Q: What does ML-r2SCAN+rVV10 with HSE06 band edges give for Pnma YFeO3(001) on P-4m2 HgCdTe2(100) [zincblende (110)]?
A: The valence offset (film less substrate) is -1.8 eV.

Q: What does ML-r2SCAN+rVV10 with HSE06 band edges give for Pa-3 MgSe2(100) on P63/mmc MoTe2(0001), fit 2?
A: The valence offset (film less substrate) is -0.7 eV.

Q: What does ML-r2SCAN+rVV10 with HSE06 band edges give for the RbNdSe2(10-14)/CuInS2(110) interface (remark: 4f levels left out)?
A: The valence offset (film less substrate) is -0.4 eV.

Task: estimate the ML-r2SCAN+rVV10 with HSE06 band edges result for the TiO2(110) [P4_2/mnm]/BaS(100) interface.
Answer: valence offset (film less substrate) -2.1 eV

Q: What does ML-r2SCAN+rVV10 with HSE06 band edges give for the BaSe(100)/BaHBr(001) interface?
A: The valence offset (film less substrate) is 1.0 eV.

Task: estimate the ML-r2SCAN+rVV10 with HSE06 band edges result for the BeAl2O4(100)/trigonal Si3N4(10-10) interface.
Answer: valence offset (film less substrate) -1.7 eV

Q: What does ML-r2SCAN+rVV10 with HSE06 band edges give for the La4O4Se3(010)/Ge(110) interface?
A: The valence offset (film less substrate) is -1.6 eV.

Q: What does ML-r2SCAN+rVV10 with HSE06 band edges give for the SnO(001)/La3TaO7(110) interface?
A: The valence offset (film less substrate) is 2.1 eV.

Task: estimate the ML-r2SCAN+rVV10 with HSE06 band edges result for the ZrS2(0001)/orthorhombic InTaO4(010) interface.
Answer: valence offset (film less substrate) 2.0 eV

Task: estimate the ML-r2SCAN+rVV10 with HSE06 band edges result for the CuRhO2(10-14)/Pd3P2S8(0001) interface.
Answer: valence offset (film less substrate) 0.8 eV

Task: estimate the ML-r2SCAN+rVV10 with HSE06 band edges result for the KMgF3(100)/Sr3P2O8(01-12) interface.
Answer: valence offset (film less substrate) -2.3 eV

Q: What does ML-r2SCAN+rVV10 with HSE06 band edges give for the BaS(100)/ScN(100) interface?
A: The valence offset (film less substrate) is -1.3 eV.

Q: What does ML-r2SCAN+rVV10 with HSE06 band edges give for P4/nmm Bi2OS2(001) on I-4 ZnAl2Te4(100)?
A: The valence offset (film less substrate) is 0.7 eV.

Task: estimate the ML-r2SCAN+rVV10 with HSE06 band edges result for the Ba3Nb2O8(01-12)/InGaAs2(100) [zincblende (110)] interface.
Answer: valence offset (film less substrate) -3.4 eV

Q: What does ML-r2SCAN+rVV10 with HSE06 band edges give for the SnF3(111)/InGaSb2(001) [zincblende (100)] interface?
A: The valence offset (film less substrate) is -3.1 eV.

Task: estimate the ML-r2SCAN+rVV10 with HSE06 band edges result for the Si3Ge(112) [diamond structure (110)]/Ga7Te10(01-12) interface.
Answer: valence offset (film less substrate) 0.3 eV